Approximate values from a learned model:

We ran ML-r2SCAN+U on Ca4Th5Tc(CrO3)10 (P-1) and found that its formation enthalpy is -2.99 eV atom⁻¹.